Output of a DFT surrogate:

Crystal  Symmetry  Functional  Formation energy per atom [eV/atom]
In<sub>3</sub>FeO<sub>6</sub>  C2/m  ML-r²SCAN+U  -1.81